| crystal | space group | system | method | remark | result |
|---|---|---|---|---|---|
| K2PbTe2 | P2_1/c | - | ML-r2SCAN+rVV10 | - | estimated energy band gap 1.40 eV |
| Sn2SbP2Ru2Se2 | P3m1 | (11-20) surface | ML-r2SCAN+rVV10 | - | WF 4.68 eV |
| ZnGeN2 | Pna21 | Ba on N's site | an ML model of the study of a defect (r2SCAN+rVV10, against HSE06's band edges) | further charges may be stable | defect formation energy (DFE) with EF at the center of the band gap, under defect-favoring growth conditions 6.73 eV |
| Ba3Ge2O7 | I4/mmm | - | ML-r2SCANh | without LO-TO splitting | maximum zone-center phonon frequency (no LO-TO splitting) 620 1/cm |
| Zn3OS2 | Cc | S-on-Zn antisite defect (S_{Zn}) | ML-HSE06 | further charges may be stable | (1-/0) defect level above the top of the valence band 1.82 eV |
| Al2ZnCu2Ge3Te8 | C2/c | - | ML-r2SCAN | - | isotopically pure average lattice thermal conductivity at room temperature (r2SCAN, BTE) 1.91 W/m·K |
| Nb3Ni2Rh | P4/mmm | (1 0 3) surface | ML-r2SCAN | - | meta-GGA (r2SCAN) adsorption energy for *H -1.00 eV |
| Sr2In2S3 | I2_13 | - | ML-r2SCAN and r2SCAN+rVV10 | - | ion-clamped dielectric constant 8.1 |